{"formula": "InSb₀.₀₆₂₅As₀.₉₃₇₅/In₀.₀₆₂₅Al₀.₈₇₅Ga₀.₀₆₂₅Sb heterojunction on GaSb(001)", "xc": "ML-HSE06 with spin–orbit coupling", "remark": "this method failed a lab check", "electron barrier from the first layer into the second [eV]": 1.41}
{"formula": "AlAs0.8125P0.1875/AlAs on In0.375Al0.625Sb(001)", "xc": "ML-HSE06 with spin–orbit coupling", "remark": "this method failed a lab check", "electron barrier from the first layer into the second [eV]": 0.11}
{"formula": "Al₀.₈₁₂₅In₀.₁₈₇₅As/Ge₀.₅₉₃₇₅Si₀.₄₀₆₂₅ heterojunction on Si₀.₀₆₂₅Ge₀.₉₃₇₅(110)", "xc": "ML-HSE06 with spin–orbit coupling", "remark": "this method failed a lab check", "electron barrier from the first layer into the second [eV]": -0.09}
{"formula": "Cd₀.₄₃₇₅Mg₀.₅₆₂₅S₀.₅Se₀.₅/Ga₀.₄₃₇₅In₀.₅₆₂₅As heterojunction on GaAs(001)", "xc": "ML-HSE06 with spin–orbit coupling", "remark": "this method failed a lab check", "electron barrier from the first layer into the second [eV]": -0.39}